Machine-learning estimates, not calculations

## orthorhombic dimolybdenum carbide (101) deposited on face-centered cubic rhodium(111)
surrogate r2SCAN+rVV10 results
work of separation: 4.58 J/m²

## tetragonal tungsten disilicide (001) deposited on hexagonal zinc sulfide (10-10)
surrogate r2SCAN+rVV10 results
remark: this method failed a lab check: work of separation
work of separation: 1.15 J/m²